Estimates, from a fitted model

# ML-estimated forbidden gap [electron volts]; ML-estimated low-frequency dielectric constant; ML-estimated shear modulus [GPa]; ML-estimated Debye temperature Θ_D [kelvin]
HfPI7: 2.08 7.3 5.9 100
Sr2LiIrO6: 0.88 20 43.1 360
Y6CoBr3O6F5: 3.40 11 39.4 340
Co2Mo3S8: 0.66 17 45.8 350
SiC4Sc8F4: 1.11 19 80 620
Ga0.938In0.062As0.25Sb0.75: 0.64 16 34.2 280
CaDy0.05La1.95S4: 2.69 21 33.4 290
Cs2AgAlBr6: 4.02 6.6 6.2 120